Properties predicted by machine learning for possibly hypothetical materials (not first-principles results)

[ML-r2SCAN+rVV10] Ni(001) in contact with PbO(001) (remark: this method failed a lab check): reversible work per unit area to separate the interface into two free surfaces = 1.09 J m-2
[ML-r2SCAN+rVV10] Mo(110) on CaSnO3(001) (orthorhombic perovskite structure) (remark: this method failed a lab check): reversible work per unit area to separate the interface into two free surfaces = 3.22 J m-2
[ML-r2SCAN+rVV10] CuZn(110) in contact with TiB(101) (remark: this method failed a lab check): reversible work per unit area to separate the interface into two free surfaces = 3.19 J m-2
[ML-r2SCAN+rVV10] In(101) in contact with IrO₂(101) (remark: this method failed a lab check): reversible work per unit area to separate the interface into two free surfaces = 2.13 J m-2